# Values estimated by a neural network (not simulated directly)

(102)-oriented CuTaS3 surface [Pnma, orthorhombic], from the bulk band edges
functional: ML-HSE
ionization potential (IP): 5.95 eV